Surrogate-model predictions for materials that may not exist:

With an ML model of a dielectric-dependent hybrid+SOC, we obtain for a KNb₀.₅Ta₀.₅O₃/Y₀.₅La₀.₅ScO₃ heterostructure, pseudomorphic on BiScO₃(001) (remark: this method failed a lab check) an electron barrier from the first layer into the second of 2.89 eV. Calculations on a Na₀.₅K₀.₅SbO₃/Na₀.₅K₀.₅NbO₃ heterostructure, pseudomorphic on PbSn₀.₇₅Ti₀.₂₅O₃(001) with an ML model of a dielectric-dependent hybrid+SOC (remark: this method failed a lab check) yield an electron barrier from the first layer into the second of 1.42 eV. With an ML model of a dielectric-dependent hybrid+SOC, we obtain for SrZr0.75Hf0.25O3/LaScO3 on K0.5Na0.5TaO3(001) (remark: this method failed a lab check) an electron barrier from the first layer into the second of 0.80 eV. With an ML model of a dielectric-dependent hybrid+SOC, we obtain for a Pb₀.₅Sr₀.₅TiO₃/PbTiO₃ heterostructure, pseudomorphic on CaTiO₃(001) (remark: this method failed a lab check) an electron barrier from the first layer into the second of -0.12 eV. Calculations on a CaSn₀.₇₅Zr₀.₂₅O₃/Sr₀.₅Ba₀.₅TiO₃ heterostructure, pseudomorphic on KTaO₃(001) with an ML model of a dielectric-dependent hybrid+SOC (remark: this method failed a lab check) yield an electron barrier from the first layer into the second of -1.36 eV. With an ML model of a dielectric-dependent hybrid+SOC, we obtain for a BaTiO₃/PbTiO₃ heterostructure, pseudomorphic on GdScO₃(001) (remark: this method failed a lab check) an electron barrier from the first layer into the second of 0.05 eV. With an ML model of a dielectric-dependent hybrid+SOC, we obtain for a Ba₀.₅Sr₀.₅Hf₀.₅Sn₀.₅O₃/KSb₀.₇₅Ta₀.₂₅O₃ heterostructure, pseudomorphic on La₀.₅Bi₀.₅In₀.₅Lu₀.₅O₃(001) (remark: this method failed a lab check) an electron barrier from the first layer into the second of -4.04 eV. With an ML model of a dielectric-dependent hybrid+SOC, we obtain for a β-Ga₁.₇₅In₀.₂₅O₃/β-Al₀.₂₅In₀.₂₅Ga₁.₅O₃ heterostructure, pseudomorphic on β-Al₀.₂₅Ga₁.₇₅O₃(010) (remark: this method failed a lab check) an electron barrier from the first layer into the second of 0.23 eV. With an ML model of a dielectric-dependent hybrid+SOC, we obtain for a β-Ga₁.₅In₀.₅O₃/β-Al₁.₅In₀.₂₅Ga₀.₂₅O₃ heterostructure, pseudomorphic on β-Al₀.₅In₀.₅GaO₃(010) (remark: this method failed a lab check) an electron barrier from the first layer into the second of 1.31 eV. Calculations on β-Al0.25In0.25Ga1.5O3/β-In0.25Ga1.75O3 on β-Al0.25Ga1.75O3(001) with an ML model of a dielectric-dependent hybrid+SOC (remark: this method failed a lab check) yield an electron barrier from the first layer into the second of -0.17 eV. Calculations on Ca0.5Pb0.5Zr0.5Sn0.5O3/BaZrO3 on KTaO3(001) with an ML model of a dielectric-dependent hybrid+SOC (remark: this method failed a lab check) yield an electron barrier from the first layer into the second of -0.49 eV. With an ML model of a dielectric-dependent hybrid+SOC, we obtain for an Y₀.₅La₀.₅ScO₃/KTaO₃ heterostructure, pseudomorphic on PbTiO₃(001) (remark: this method failed a lab check) an electron barrier from the first layer into the second of -2.73 eV. With an ML model of a dielectric-dependent hybrid+SOC, we obtain for a Na₀.₅K₀.₅NbO₃/BaTiO₃ heterostructure, pseudomorphic on SrHfO₃(001) (remark: this method failed a lab check) an electron barrier from the first layer into the second of 0.31 eV. Calculations on a BiSc₀.₇₅Al₀.₂₅O₃/NaTaO₃ heterostructure, pseudomorphic on SrTiO₃(001) with an ML model of a dielectric-dependent hybrid+SOC (remark: this method failed a lab check) yield an electron barrier from the first layer into the second of -0.08 eV. Calculations on a LaScO₃/Sr₀.₅Ba₀.₅GeO₃ heterostructure, pseudomorphic on SrZr₀.₂₅Hf₀.₇₅O₃(001) with an ML model of a dielectric-dependent hybrid+SOC (remark: this method failed a lab check) yield an electron barrier from the first layer into the second of -4.04 eV. Calculations on a β-Al₀.₇₅In₀.₅Ga₀.₇₅O₃/β-Ga₀.₅Al₁.₅O₃ heterostructure, pseudomorphic on β-Al₀.₇₅Ga₁.₂₅O₃(−201) with an ML model of a dielectric-dependent hybrid+SOC (remark: this method failed a lab check) yield an electron barrier from the first layer into the second of 1.15 eV. Calculations on a LaSc₀.₅Al₀.₅O₃/Ba₀.₅Ca₀.₅Sn₀.₇₅Ge₀.₂₅O₃ heterostructure, pseudomorphic on NaTa₀.₇₅Nb₀.₂₅O₃(001) with an ML model of a dielectric-dependent hybrid+SOC (remark: this method failed a lab check) yield an electron barrier from the first layer into the second of -3.04 eV. With an ML model of a dielectric-dependent hybrid+SOC, we obtain for a K₀.₅Ag₀.₅Ta₀.₇₅Nb₀.₂₅O₃/PbTiO₃ heterostructure, pseudomorphic on GdScO₃(001) (remark: this method failed a lab check) an electron barrier from the first layer into the second of -0.01 eV. With an ML model of a dielectric-dependent hybrid+SOC, we obtain for a β-Ga₁.₂₅Al₀.₇₅O₃/β-In₀.₅Al₁.₅O₃ heterostructure, pseudomorphic on β-Al₁.₅Ga₀.₅O₃(−201) (remark: this method failed a lab check) an electron barrier from the first layer into the second of 0.26 eV. Calculations on a NaSb₀.₇₅Ta₀.₂₅O₃/BaTiO₃ heterostructure, pseudomorphic on YInO₃(001) with an ML model of a dielectric-dependent hybrid+SOC (remark: this method failed a lab check) yield an electron barrier from the first layer into the second of 0.24 eV. With an ML model of a dielectric-dependent hybrid+SOC, we obtain for a PbSn₀.₂₅Hf₀.₇₅O₃/Sr₀.₅Ba₀.₅GeO₃ heterostructure, pseudomorphic on SrTiO₃(001) (remark: this method failed a lab check) an electron barrier from the first layer into the second of -2.15 eV. With an ML model of a dielectric-dependent hybrid+SOC, we obtain for a BiScO₃/NaNb₀.₂₅Ta₀.₇₅O₃ heterostructure, pseudomorphic on SrTiO₃(001) (remark: this method failed a lab check) an electron barrier from the first layer into the second of -0.53 eV. With an ML model of a dielectric-dependent hybrid+SOC, we obtain for a β-In₀.₂₅Al₀.₇₅GaO₃/β-Al₁.₂₅In₀.₂₅Ga₀.₅O₃ heterostructure, pseudomorphic on β-Al₀.₅Ga₁.₅O₃(−201) (remark: this method failed a lab check) an electron barrier from the first layer into the second of 0.26 eV. Calculations on a KNb₀.₂₅Ta₀.₇₅O₃/PbZrO₃ heterostructure, pseudomorphic on La₀.₅Y₀.₅ScO₃(001) with an ML model of a dielectric-dependent hybrid+SOC (remark: this method failed a lab check) yield an electron barrier from the first layer into the second of 0.76 eV.